Machine-learning estimates for materials that may not exist

ML-r2SCAN with HSE06 band edges gives V3Ge on AlP(110) (remark: this method failed a lab check) an n-SBH of 0.63 eV. ML-r2SCAN with HSE06 band edges gives the Rh2Ge/ZnO (000-1) metal-semiconductor junction (remark: this method failed a lab check) an n-SBH of 0.12 eV. ML-r2SCAN with HSE06 band edges gives the YZn/Si (001) metal-semiconductor junction (remark: this method failed a lab check) an n-SBH of 0.10 eV. ML-r2SCAN with HSE06 band edges predicts that GdB2 on Ge(111) (remark: this method failed a lab check; 4f levels left out) has an n-SBH of 0.46 eV. ML-r2SCAN with HSE06 band edges gives the ScGa/Ga2AsP (001) metal-semiconductor junction (remark: this method failed a lab check) an n-SBH of 0.82 eV. ML-r2SCAN with HSE06 band edges predicts that the ScNi2Ga/6H-SiC (000-1) metal-semiconductor junction (remark: this method failed a lab check) has an n-SBH of 0.85 eV. ML-r2SCAN with HSE06 band edges gives the Ta5B6/6H-SiC (000-1) metal-semiconductor junction (remark: this method failed a lab check) an n-SBH of 0.85 eV. ML-r2SCAN with HSE06 band edges predicts that the MgGa2/SiGe (001) metal-semiconductor junction (remark: this method failed a lab check) has an n-SBH of 0.58 eV. ML-r2SCAN with HSE06 band edges gives the Hf2Ni/Si (111) metal-semiconductor junction (remark: this method failed a lab check) an n-SBH of 0.38 eV. ML-r2SCAN with HSE06 band edges gives the Mg2Au/SiGe (001) metal-semiconductor junction (remark: this method failed a lab check) an n-SBH of 0.63 eV. ML-r2SCAN with HSE06 band edges gives the WB/Si (110) metal-semiconductor junction (remark: this method failed a lab check) an n-SBH of 0.51 eV. ML-r2SCAN with HSE06 band edges gives NiAl on InGaAs2(001) (remark: this method failed a lab check) an n-SBH of -0.07 eV. ML-r2SCAN with HSE06 band edges predicts that the CrGe/4H-SiC (0001) metal-semiconductor junction (remark: this method failed a lab check) has an n-SBH of 1.15 eV. ML-r2SCAN with HSE06 band edges predicts that the YZn3/Si (110) metal-semiconductor junction, with segregated Cl (remark: this method failed a lab check) has an n-SBH of 0.40 eV. ML-r2SCAN with HSE06 band edges gives the Ti5Sn3/GaN (000-1) metal-semiconductor junction (remark: this method failed a lab check) an n-SBH of 0.84 eV. ML-r2SCAN with HSE06 band edges predicts that the Y5Sn3/c-BN (001) metal-semiconductor junction (remark: this method failed a lab check) has an n-SBH of 3.27 eV. ML-r2SCAN with HSE06 band edges predicts that Ta2Si on CdTe(001) (remark: this method failed a lab check) has an n-SBH of 0.44 eV. ML-r2SCAN with HSE06 band edges predicts that the TiNi3/CdTe (001) metal-semiconductor junction (remark: this method failed a lab check) has an n-SBH of 0.49 eV. ML-r2SCAN with HSE06 band edges gives the Mo3Ge/Ge (110) metal-semiconductor junction (remark: this method failed a lab check) an n-SBH of 0.57 eV. ML-r2SCAN with HSE06 band edges predicts that the VNi3/AlGaN2 (0001) metal-semiconductor junction (remark: this method failed a lab check) has an n-SBH of 1.64 eV. ML-r2SCAN with HSE06 band edges gives the TaSn2/AlGaSb2 (001) metal-semiconductor junction (remark: this method failed a lab check) an n-SBH of 0.57 eV. ML-r2SCAN with HSE06 band edges gives the Ti3Rh5/AlP (110) metal-semiconductor junction (remark: this method failed a lab check) an n-SBH of 0.74 eV. ML-r2SCAN with HSE06 band edges gives the HfPt3/3C-SiC (110) metal-semiconductor junction (remark: this method failed a lab check) an n-SBH of 0.63 eV. ML-r2SCAN with HSE06 band edges gives the NbGa3/Cd2SeTe (001) metal-semiconductor junction (remark: this method failed a lab check) an n-SBH of -0.01 eV. ML-r2SCAN with HSE06 band edges predicts that ZrVSi on ZnTe(110) (remark: this method failed a lab check) has an n-SBH of 0.94 eV. ML-r2SCAN with HSE06 band edges gives the V3Rh/Si (110) metal-semiconductor junction (remark: this method failed a lab check) an n-SBH of 0.56 eV. ML-r2SCAN with HSE06 band edges gives the NiAs/ZnO (000-1) metal-semiconductor junction (remark: this method failed a lab check) an n-SBH of 0.47 eV. ML-r2SCAN with HSE06 band edges gives HfNi2Ga on AlN(000-1) (remark: this method failed a lab check) an n-SBH of 2.48 eV. ML-r2SCAN with HSE06 band edges predicts that TiPdGe on 6H-SiC(0001) (remark: this method failed a lab check) has an n-SBH of 0.81 eV. ML-r2SCAN with HSE06 band edges gives the AuZn/Ge (111) metal-semiconductor junction (remark: this method failed a lab check) an n-SBH of 0.71 eV. ML-r2SCAN with HSE06 band edges predicts that the BeAu/3C-SiC (110) metal-semiconductor junction (remark: this method failed a lab check) has an n-SBH of 0.65 eV. ML-r2SCAN with HSE06 band edges predicts that the PtGe2/F-terminated diamond (001) metal-semiconductor junction (remark: this method failed a lab check) has an n-SBH of 1.61 eV.